A fitted model's guesses for real and hypothetical materials

ML-r²SCAN+rVV10 with HSE06 band edges run on Fd-3m Y2Ti2O7(110) on R-3m Bi2Se3(0001) finished: band offset VBM(Y2Ti2O7) − VBM(Bi2Se3) = -1.29 eV
ML-RPBE run on orthorhombic Nb5B2As (space group Cmcm), (130) facet finished: Ead of H using RPBE = -1.18 eV
ML-r²SCAN+rVV10 run on Sc(0001)–1L ZrS3 interface finished: unrelaxed work of adhesion = 6.32 J/m2
an ML model of a dielectric-dependent hybrid with spin–orbit coupling run on YLuO3/BaZrO3 on K0.5Ag0.5TaO3(001) (remark: this method failed a lab check) finished: band offset CBM(BaZrO3) − CBM(YLuO3) = -1.98 eV
ML-r²SCAN with HSE06 band edges run on Hf5Si3 on Si(001), with segregated Ba (remark: this method failed a lab check) finished: electron barrier height = 0.23 eV
ML-r²SCAN+rVV10 run on trigonal AgCdTeI (space group P3m1) finished: electron effective mass m* = 0.146 mₑ
ML-r²SCAN+rVV10 run on orthorhombic Cs2LiVS4 (space group Fddd), (010) facet finished: E_vac − E_VBM = 4.89 eV
ML-r²SCAN+rVV10 run on N8H18O4S4 (space group C2/c) finished: predicted Eg = 3.68 eV
ML-r²SCAN+rVV10 with HSE06 band edges run on ThN(100)/HgF2(111) interface (remark: this method failed a lab check) finished: electron barrier height = -0.20 eV
ML-r²SCAN run on trigonal KNi2In9 (space group P-3) finished: formation energy = -0.16 eV/atom
ML-r²SCAN run on Co0.37Ni0.34B0.18Nb0.11 glass (remark: a learned potential made the glass; the modulus is about 15% above a fully relaxed glass's) finished: modulus of elasticity = 159 GPa
ML-r²SCAN+rVV10 run on In0.49Ge0.29Mg0.12Si0.1O1.64 glass (remark: a learned potential made the glass) finished: modulus of elasticity = 95 GPa
ML-RPBE run on orthorhombic PdPtB (space group P2_12_12_1), (102) facet finished: DFT-RPBE CO adsorption energy = -1.27 eV
ML-r²SCAN run on Nb5MoO6 (space group Cmcm) finished: formation energy = -2.08 eV/atom
ML-r²SCAN+rVV10 run on two-layer Lu2SnI2 (remark: this method failed a lab check) finished: work of separation = 0.239 J/m2
ML-HSE06 with spin–orbit coupling run on Zn0.6875Cd0.3125Se/Zn0.8125Cd0.1875Se0.5625Te0.4375 on GaP0.9375Sb0.0625(001) (remark: this method failed a lab check) finished: band offset CBM(Zn0.8125Cd0.1875Se0.5625Te0.4375) − CBM(Zn0.6875Cd0.3125Se) = 0.28 eV